Machine-learning estimates, not calculations

compound	system	method	remark	result
monoclinic ZrO2	In-on-Zr substitution as a nearest neighbour of the Fe interstitial	surrogate HSE06	shallow levels aren't counted	transition level above valence band (0/-1) 3.97 eV
3C-SiC	B substituting for Si next to Ru in place of one C atom	ML-predicted HSE06	shallow levels aren't counted	transition level above valence band (+1/0) 2.15 eV
wurtzite AlN	Al vacancy next to a Cr_i interstitial	estimated HSE06	shallow levels aren't counted	+2/+1 thermodynamic level (from VBM) 1.04 eV